Surrogate-model predictions

Crystal & Space group & Case & Method & Binding energy (positive if they attract) (between neutral defects) [eV] \\
\hline
4H-SiC & P63mc & F on C's site next to interstitial Li & estimated HSE06 & 2.32 \\